Estimates for ideal, clean interfaces

| compound | functional | remark | result |
|---|---|---|---|
| hexagonal rhenium(10-10) on a palmierite-type strontium orthovanadate (01-12) substrate | ML-estimated r2SCAN+rVV10 | this method failed a lab check: work of separation | interface separation energy 1.05 J m⁻² |
| NaCl-type terbium arsenide (100) on a monoclinic neodymium disulfide (100) substrate | ML-estimated r2SCAN+rVV10 | this method failed a lab check: work of separation | interface separation energy 1.32 J m⁻² |
| monoclinic niobium ditelluride (20-1) on a cubic V3Sb(100) substrate | ML-estimated r2SCAN+rVV10 | - | interface separation energy 1.81 J m⁻² |
| I41/a CaZnF4(112) on R-3m TlBiS2(0001) | ML-estimated r2SCAN+rVV10 | - | interface separation energy 0.27 J m⁻² |
| monoclinic Cu2SiSe3(010) on a double perovskite tricalcium tungstate (010) substrate | ML-estimated r2SCAN+rVV10 | - | interface separation energy 1.46 J m⁻² |
| face-centered cubic palladium(100) on a high-temperature barium germanate (001) substrate | ML-estimated r2SCAN+rVV10 | this method failed a lab check: work of separation | interface separation energy 0.96 J m⁻² |
| tetragonal platinum(II) sulfide (110) on a cubic potassium manganese fluoride (111) substrate | ML-estimated r2SCAN+rVV10 | - | interface separation energy 0.9 J m⁻² |
| orthorhombic SrSn(001) on a tetragonal tungsten disilicide (001) substrate | ML-estimated r2SCAN+rVV10 | - | interface separation energy 1.59 J m⁻² |
| P6/mmm YB2(11-20) on Pnma Ni2Si(101) | ML-estimated r2SCAN+rVV10 | - | interface separation energy 3.4 J m⁻² |
| cubic Nb3Pt(111) on a β-DyH2(111) substrate | ML-estimated r2SCAN+rVV10 | - | interface separation energy 2.81 J m⁻² |
| P63/mmc Nb2AlC(0001) on R-3m SrSn2As2(0001) | ML-estimated r2SCAN+rVV10 | - | interface separation energy 1.97 J m⁻² |
| hexagonal tantalum diboride (10-12) on a tetragonal hafnium dihydride (101) substrate | ML-estimated r2SCAN+rVV10 | - | interface separation energy 3.02 J m⁻² |
| titanium(0001)/pentatitanium trisilicide (10−10) | ML-estimated r2SCAN+rVV10 | this method has passed no lab check, and failed one on pairs that react | work of interfacial separation per unit area 4.32 J m⁻² |
| body-centered cubic molybdenum(111) on an orthorhombic molybdenum trioxide (100) substrate | ML-estimated r2SCAN+rVV10 | this method failed a lab check: work of separation | interface separation energy 2.52 J m⁻² |
| delafossite PtCoO2(01-12) on a tetragonal copper indium sulfide (101) substrate | ML-estimated r2SCAN+rVV10 | this method failed a lab check: work of separation | interface separation energy 1.17 J m⁻² |
| Pm-3m LiTl(110) on R-3m MgCN2(01-12) | ML-estimated r2SCAN+rVV10 | this method failed a lab check: work of separation | interface separation energy 0.55 J m⁻² |
| orthorhombic vanadium monoboride (010) on a chalcopyrite magnesium germanium phosphide (101) substrate | ML-estimated r2SCAN+rVV10 | this method failed a lab check: work of separation | interface separation energy 2.93 J m⁻² |
| hexagonal tungsten carbide (10-11) on a cubic SrMg(111) substrate | ML-estimated r2SCAN+rVV10 | - | interface separation energy 2.22 J m⁻² |
| P-3m1 CaZn2As2(10-11) on Pnma CuSbS2(001) | ML-estimated r2SCAN+rVV10 | - | interface separation energy 0.6 J m⁻² |
| P4mm PbTiO3(100) on P42/mnm MgF2(101) | ML-estimated r2SCAN+rVV10 | - | interface separation energy 0.85 J m⁻² |
| cubic titanium carbide (100) on a monoclinic Bi2Se3O10(110) substrate | ML-estimated r2SCAN+rVV10 | this method failed a lab check: work of separation | interface separation energy 1.04 J m⁻² |
| cobalt aluminide (110)/lanthanum scandate (001) | ML-estimated r2SCAN+rVV10 | this method failed a lab check: a work of adhesion's change between two substrates | work of interfacial separation per unit area 1.56 J m⁻² |
| tetragonal NbPd3(112) on a rhombohedral NaScO2(10-14) substrate | ML-estimated r2SCAN+rVV10 | this method failed a lab check: work of separation | interface separation energy 1.14 J m⁻² |
| P4/mmm MnIr(110) on Cmcm NbB(111) | ML-estimated r2SCAN+rVV10 | - | interface separation energy 4.53 J m⁻² |
| P6/mmm BaAg5(11-21) on Pm-3m TiTc(110) | ML-estimated r2SCAN+rVV10 | - | interface separation energy 2.24 J m⁻² |
| cubic rubidium chloride (100) on a cubic potassium zinc fluoride (100) substrate | ML-estimated r2SCAN+rVV10 | - | interface separation energy 0.41 J m⁻² |
| orthorhombic Hf3AlN(001) on a monoclinic hafnium tritelluride (001) substrate | ML-estimated r2SCAN+rVV10 | - | interface separation energy 2.02 J m⁻² |
| Pm-3m HoTl(100) on I4/m Ti5Te4(110) | ML-estimated r2SCAN+rVV10 | - | interface separation energy 1.75 J m⁻² |
| P4/nmm ZrSiSe(001) on I-42d AgInTe2(110) | ML-estimated r2SCAN+rVV10 | this method failed a lab check: work of separation | interface separation energy 0.21 J m⁻² |
| orthorhombic Sr3P4(100) on a cubic boron arsenide (110) substrate | ML-estimated r2SCAN+rVV10 | - | interface separation energy 1.11 J m⁻² |
| hexagonal PtSb(10-10) on a rhombohedral RbHoSe2(10-11) substrate | ML-estimated r2SCAN+rVV10 | this method failed a lab check: work of separation | interface separation energy 0.47 J m⁻² |
| P6/mmm CoSn(20-21) on Pm-3n V3Sn(100) | ML-estimated r2SCAN+rVV10 | - | interface separation energy 3.19 J m⁻² |